Estimates for ideal, clean interfaces

Imm2 Cu2GeTe3(010) on Pnma Ca2Si(011)
functional: estimated r²SCAN+rVV10
remark: this method failed a lab check: work of separation
work of separation: 1.6 J/m²

hexagonal NdGa2 (0001)/hexagonal YSi2 (10-11)
functional: estimated r²SCAN+rVV10
work of separation: 2.3 J/m²

cubic Mo3Si (100)/cubic LaAlO3 (100)
functional: estimated r²SCAN+rVV10
remark: this method failed a lab check: work of separation
work of separation: 1.7 J/m²

Fm-3m ThP(100) on P63/mmc Ti2GaN(0001)
functional: estimated r²SCAN+rVV10
work of separation: 2.9 J/m²

fcc Cu (100)/tetragonal CuAlSe2 (103)
functional: estimated r²SCAN+rVV10
remark: this method failed a lab check: work of separation
work of separation: 1.6 J/m²

hexagonal Hf2S (0001)/hexagonal MoN (10-10)
functional: estimated r²SCAN+rVV10
work of separation: 4.7 J/m²

tetragonal NbRu (101)/B1 LaBi (100)
functional: estimated r²SCAN+rVV10
work of separation: 2.2 J/m²

Fm-3m Ni(100) on Cmcm TiSi2(021)
functional: estimated r²SCAN+rVV10
work of separation: 4.5 J/m²

tetragonal ZnSnAs2 (110)/orthorhombic ScAlN2 (010) [wurtzite (10-10)]
functional: estimated r²SCAN+rVV10
work of separation: 1.3 J/m²

P63/mmc V2AlC(0001) on P63mc CdSe(0001)A
functional: estimated r²SCAN+rVV10
remark: this method failed a lab check: work of separation
work of separation: 2.5 J/m²

B2 TbZn (111)/hexagonal AuSn (0001)
functional: estimated r²SCAN+rVV10
work of separation: 3.1 J/m²

orthorhombic HfSi2 (021)/cubic Ge (110)
functional: estimated r²SCAN+rVV10
remark: this method failed a lab check: work of separation
work of separation: 1.8 J/m²

hexagonal V2AlC (0001)/orthorhombic MoO3 (100)
functional: estimated r²SCAN+rVV10
remark: this method failed a lab check: work of separation
work of separation: 3.3 J/m²

P21/m Ir4Si5(001) on Pnma CaZrO3(010)
functional: estimated r²SCAN+rVV10
remark: this method failed a lab check: work of separation
work of separation: 1.8 J/m²

monoclinic PbTi3O7 (001)/trigonal MgAl2C2 (0001)
functional: estimated r²SCAN+rVV10
work of separation: 1.3 J/m²

orthorhombic Pd3S (111)/tetragonal NbP (103)
functional: estimated r²SCAN+rVV10
work of separation: 3.1 J/m²